Estimates from a network trained on simulations (not simulated directly).

1. CaNd₂La₂O₇ (Cc), (100) facet: ML-DFT (r2SCAN) (remark: 4f levels left out) valence band maximum below the vacuum level 4.43 eV
2. Pr3Cr3Te2SeS3O3 (P-1), (100) surface: ML-DFT (r2SCAN) (remark: 4f levels left out) valence band maximum below the vacuum level 4.92 eV
3. NaLi₄Ta₂CuS₈ (Pmn2₁), (010) facet: ML-r2SCAN+rVV10 valence band maximum below the vacuum level 5.52 eV
4. C₁₅H₁₃MnN₂O₄ (P1̄), (101) facet: ML-r2SCAN+rVV10 valence band maximum below the vacuum level 4.90 eV
5. Ba₄Sr₄SnSb₂As₂H₈ (P2₁/c), (010) facet: ML-r2SCAN+rVV10 valence band maximum below the vacuum level 3.00 eV
6. CsLuMgTe3 (I-4m2), (001) surface: ML-DFT (r2SCAN) valence band maximum below the vacuum level 2.48 eV
7. GaTeAs₃I₁₀ (C2/m), (001) facet: ML-r2SCAN+rVV10 valence band maximum below the vacuum level 6.07 eV
8. TmAgS₂ (P3̄m1), (101̄1) facet: ML-r2SCAN+rVV10 (remark: 4f levels left out) valence band maximum below the vacuum level 5.64 eV
9. IrTa7Nb7WO40 (P21), (100) surface: ML-DFT (r2SCAN) valence band maximum below the vacuum level 7.21 eV
10. Ca4Cu2Sn3Te2As6 (P63/m), (0001) surface: ML-r2SCAN+rVV10 valence band maximum below the vacuum level 4.78 eV
11. Tl₂Sr₃O₆ (Pbam), (010) facet: ML-DFT (r2SCAN) valence band maximum below the vacuum level 4.84 eV
12. CaPtO₂(OH)₂ (P2₁/c), (001) facet: ML-r2SCAN+rVV10 valence band maximum below the vacuum level 5.00 eV